Learned estimates of DFT results for known or invented materials (not first-principles results)

ML-r2SCAN+U predicts that CoNb3O8 (C2) has a hydrostatic pressure coefficient of the energy gap of -8 meV/GPa.
ML-r²SCAN gives Y2Ru3Cr (P-3m1) a L* (CIELAB colour) of 79.7.
ML-r²SCAN gives Ra4SiO6 (R-3c, #167) a hole Fröhlich coupling constant of 5.5.
ML-r2SCAN+rVV10 predicts that an orthorhombic CoGe2 (110)/rhombohedral Pt2Te3 (0001) stack has a work function difference (CoGe2 minus Pt2Te3) of -0.05 eV.
ML-r²SCAN predicts that V2LiB2 (Immm, #71) has an energy width of the spin-wave spectrum of 161 meV.
ML-r2SCAN+rVV10 with HSE06 band edges predicts that cubic ZnGa2S4 (100) covered by cubic RuAl (100), lattice match 2 (remark: this method failed a lab check) has a p-type SBH of 1.99 eV.
ML-HSE06, on the structure from r2SCAN+U, of the electrons alone, at long wavelengths predicts that Sr10ZrMnO15 (Fm-3m, #225) has a birefringence of 0.000.
ML-r²SCAN gives In7MoAs8S32 (C2, #5) a tensile modulus of 23.9 GPa.